ML-r2SCAN+rVV10 with HSE06 band edges predicts that Cmcm Sr3Sn2O7(100) on R3m KBrO3(11-20) has a valence band offset ΔE_v (positive if lower in KBrO3) of 1.38 eV. ML-r2SCAN+rVV10 with HSE06 band edges predicts that Pa-3 PtP2(100) on P42/mnm MnO2(100) has a valence band offset ΔE_v (positive if lower in MnO2) of 0.96 eV. ML-r2SCAN+rVV10 with HSE06 band edges predicts that R-3m B6As(10-11) on F-43m HoNiSb(100) (remark: 4f levels left out) has a valence band offset ΔE_v (positive if lower in HoNiSb) of -1.69 eV. ML-r2SCAN+rVV10 with HSE06 band edges predicts that Pnma NdRhO3(100) on I-4 ZnIn2Te4(100) (remark: 4f levels left out) has a valence band offset ΔE_v (positive if lower in ZnIn2Te4) of -0.68 eV. ML-r2SCAN+rVV10 with HSE06 band edges gives P-4m2 InGaSb2(112) [zincblende (110)] on Pmc21 ScAlN2(010) [wurtzite (10-10)], lattice match 2 a valence band offset ΔE_v (positive if lower in ScAlN2) of 2.11 eV. ML-r2SCAN+rVV10 with HSE06 band edges gives P63/mmc InGaO3(10-12) on Pnma Ca2Ge(011) a valence band offset ΔE_v (positive if lower in Ca2Ge) of -3.76 eV. ML-r2SCAN+rVV10 with HSE06 band edges gives Cmcm AgCuS(010) on Fd-3m Si(111) a valence band offset ΔE_v (positive if lower in Si) of -0.08 eV. ML-r2SCAN+rVV10 with HSE06 band edges predicts that Fm-3m Rb2O(110) on Pna21 MgGeN2(100), fit 3 has a valence band offset ΔE_v (positive if lower in MgGeN2) of 0.58 eV. ML-r2SCAN+rVV10 with HSE06 band edges predicts that P4/nmm BiOI(001) on R-3c LaAlO3(11-20) has a valence band offset ΔE_v (positive if lower in LaAlO3) of 0.42 eV. ML-r2SCAN+rVV10 with HSE06 band edges gives P63/mmc MnTe(0001) on P63/m Sr3GaN3(0001) a valence band offset ΔE_v (positive if lower in Sr3GaN3) of -0.12 eV. ML-r2SCAN+rVV10 with HSE06 band edges gives C2/m ZnV2O6(10-1) on I4/mmm Na2HgO2(001), fit 2 a valence band offset ΔE_v (positive if lower in Na2HgO2) of -2.44 eV. ML-r2SCAN+rVV10 with HSE06 band edges predicts that Pn-3m Cu2O(110) on Imma Zn2SnO4(010) [spinel (110)], lattice match 2 has a valence band offset ΔE_v (positive if lower in Zn2SnO4) of 1.50 eV. ML-r2SCAN+rVV10 with HSE06 band edges predicts that Pnma YAlO3(100) on P-3m1 Pr2O3(0001) (remark: 4f levels left out) has a valence band offset ΔE_v (positive if lower in Pr2O3) of -0.85 eV. ML-r2SCAN+rVV10 with HSE06 band edges gives Ia-3 Lu2O3(110) on P2/c NiWO4(120) a valence band offset ΔE_v (positive if lower in NiWO4) of 0.04 eV. ML-r2SCAN+rVV10 with HSE06 band edges predicts that Cmcm Sr2Ta2O7(010) on Fm-3m Rb2TeCl6(100), lattice match 2 has a valence band offset ΔE_v (positive if lower in Rb2TeCl6) of -0.97 eV. ML-r2SCAN+rVV10 with HSE06 band edges gives I-42m Cu2ZnSiTe4(001) on Pc Ag2ZnSiS4(010) a valence band offset ΔE_v (positive if lower in Ag2ZnSiS4) of 1.83 eV. ML-r2SCAN+rVV10 with HSE06 band edges predicts that P63mc ZnS(10-10) [4H polytype] on R-3c AlF3(0001) has a valence band offset ΔE_v (positive if lower in AlF3) of 5.34 eV. ML-r2SCAN+rVV10 with HSE06 band edges predicts that P63mc AlN(10-10) on I4/mmm Ba2HfS4(001) has a valence band offset ΔE_v (positive if lower in Ba2HfS4) of -0.37 eV. ML-r2SCAN+rVV10 with HSE06 band edges gives P63mc AlN(10-10) on P-3m1 BaMg2As2(10-11) a valence band offset ΔE_v (positive if lower in BaMg2As2) of -2.04 eV. ML-r2SCAN+rVV10 with HSE06 band edges gives F-43m AgI(100) on Fd-3m Si(111), lattice match 3 a valence band offset ΔE_v (positive if lower in Si) of -0.66 eV. ML-r2SCAN+rVV10 with HSE06 band edges gives I4/mmm Li2CN2(100) on Fd-3m C(100) a valence band offset ΔE_v (positive if lower in C) of -1.04 eV. ML-r2SCAN+rVV10 with HSE06 band edges predicts that Cmcm CaSO4(001) on Pnnm InS(010) has a valence band offset ΔE_v (positive if lower in InS) of -2.27 eV. ML-r2SCAN+rVV10 with HSE06 band edges predicts that P-43m Cu3VSe4(110) on C2/c SrSiO3(10-1) has a valence band offset ΔE_v (positive if lower in SrSiO3) of 3.45 eV. ML-r2SCAN+rVV10 with HSE06 band edges gives P42/ncm AuBr(001) on I41/amd TiO2(112) a valence band offset ΔE_v (positive if lower in TiO2) of 2.65 eV. ML-r2SCAN+rVV10 with HSE06 band edges gives I-42d AgInS2(101) on R-3m GaGeTe(0001) a valence band offset ΔE_v (positive if lower in GaGeTe) of -1.09 eV. ML-r2SCAN+rVV10 with HSE06 band edges gives Ia-3 Dy2O3(110) on R-3c LaAlO3(01-12) (remark: 4f levels left out) a valence band offset ΔE_v (positive if lower in LaAlO3) of -0.79 eV. ML-r2SCAN+rVV10 with HSE06 band edges predicts that Pnnm RuSb2(110) on Pbca ZnAs(010) has a valence band offset ΔE_v (positive if lower in ZnAs) of -0.23 eV. ML-r2SCAN+rVV10 with HSE06 band edges gives P42/mnm MgF2(100) on R-3m NaHF2(01-12) a valence band offset ΔE_v (positive if lower in NaHF2) of 0.04 eV. ML-r2SCAN+rVV10 with HSE06 band edges gives F-43m GaN(110) on Cc Cu2GeSe3(010) a valence band offset ΔE_v (positive if lower in Cu2GeSe3) of -1.78 eV. ML-r2SCAN+rVV10 with HSE06 band edges predicts that Amm2 KNbO3(100) on F-43m ZnTe(110) has a valence band offset ΔE_v (positive if lower in ZnTe) of -2.68 eV. ML-r2SCAN+rVV10 with HSE06 band edges predicts that Fm-3m PbS(100) on I-42d ZnSnSb2(100) has a valence band offset ΔE_v (positive if lower in ZnSnSb2) of -0.35 eV. ML-r2SCAN+rVV10 with HSE06 band edges gives Fm-3m Li2S(111) on P-3m1 La2O3(0001) a valence band offset ΔE_v (positive if lower in La2O3) of 0.81 eV.